| compound | symmetry | case | functional | remark | result |
|---|---|---|---|---|---|
| erbium manganese silicide (ErMnSi) | P4/nmm | neutral vacancy on the erbium sublattice (V_{Er}), erbium-rich environment | ML-r²SCAN | - | formation energy 3.66 eV |
| H2Mg12Al5 | Cm | Al and Mg on each other's sites, charge: 0 | ML-r²SCAN | - | energy to exchange two nearby atoms 0.03 eV |
| Fm-3m Rh(100) on R3m GeTe(11-20) | - | - | ML-r2SCAN+rVV10 with HSE06 band edges | this method failed a lab check | electron barrier 0.57 eV |
| RhIn on an In₂AsP(110) substrate | - | - | ML-r2SCAN with HSE06 band edges | this method failed a lab check | electron barrier -0.01 eV |
| Bi₈ReAs₇S₂₄ | P1 | - | ML-r²SCAN | - | static dielectric constant 36.9 |
| In0.6875Al0.3125As/In0.625Al0.375As0.25P0.75 on InAs0.25P0.75(001) | - | - | ML-HSE06+SOC | this method failed a lab check | electron barrier from the first layer into the second 0.40 eV |
| TaTi2Ge2B4 | Cm | (010) surface | ML-RPBE | - | adsorption energy of N by RPBE -1.23 eV |
| intermetallic Y₄PdCu₁₂ | Im-3m | - | ML-r²SCAN | - | predicted band gap 0.00 eV |
| Ba₂GeAs₂ | P2₁/c | lanthanum incorporated on the arsenic sublattice (La_{As}), at the chemical potential limit most favorable to the defect | ML-r2SCAN+rVV10 with HSE06 band edges | further charges may be stable | formation energy with Fermi level in mid gap 2.93 eV |
| PdGeTeO₆ (100) | P4₂nm | - | ML-r2SCAN+U | - | surface energy 1.13 J/m2 |
| Sr3ScInSb4 | P2/m | Ni on Sr's site | ML-r2SCAN with HSE06 band edges | further charges may be stable | transition level above valence band (0/-1) 0.18 eV |
| hexagonal ZnS(0001)A [4H polytype] on top of orthorhombic InPO₄(010) | - | - | ML-r2SCAN+rVV10 | this method failed a lab check | work of separation 1.31 J/m² |
| SrLaPd4Si4 | P4/mmm | - | ML-r²SCAN | - | plasma frequency 4.84 eV |
| Zr7Mo5C12 | P-62m | - | ML-r²SCAN | - | plasma frequency 2.19 eV |
| BiYO₃/SrZrO₃ interface on BaSnO₃(001) | - | - | an ML model of a dielectric-dependent hybrid+SOC | this method failed a lab check | hole barrier from the first layer into the second 1.34 eV |
| amorphous Ge74Sc26 oxynitride with 6% N | - | - | ML-r²SCAN | a learned potential made the glass | formation energy -2.33 eV/atom |